Estimates, from a fitted model

Columns: ML-estimated volume per atom [Å³]; ML-estimated thermal conductivity [W/(cm K)]; ML-estimated heat of formation [eV/atom]; ML-estimated melting point [K]; ML-estimated rigidity [GPa]
Rb4CaP4, 31.7 0.0087 -0.67 994 10
Sc2FeCoO6, 10.37 0.058 -2.71 1912 80
HfGaMo, 17.24 0.143 -0.42 1900 80
Mn3ZnSb2O9, 11.58 0.0364 -1.87 1631 62
Hg3IO4Cl (No. 198), 18.76 0.0060 -0.53 748 13
Sn1.6Sb2.4Ir, 24.3 0.0310 -0.31 1216 52
Rb2TeOF4, 19.53 0.0070 -2.40 794 10
Hg0.9As0.1, 24.3 0.074 0.02 410 7.2
GdPtRh, 18.06 0.122 -0.90 1922 60
CuZnHf2O6, 11.45 0.0309 -2.78 1967 68
MnTl2As2O5, 17.11 0.0135 -1.33 930 19
KSrF3, 18.83 0.0316 -3.69 1372 23
Rb2LiCuO4, 16.59 0.0173 -1.22 890 14
Sr3In2Yb6H6O18, 11.74 0.0266 -2.74 1689 54
La3SbCl3, 30.3 0.0412 -2.07 1389 21
ErGeAu2 (Fm-3m), 18.95 0.158 -0.66 1379 24